Calculated results with some random noise added

{"formula": "4H-SiC", "sg": "P63mc", "case": "B on C's site next to interstitial F", "xc": "approximate DFT-HSE06", "remark": "B_C–F_i(+4) may not be converged", "binding energy Eb (positive means attraction) for B_C⁺¹ + F_i⁺¹ + 2 h⁺ ⇌ (B_C-F_i)⁺⁴ [eV]": 2.67}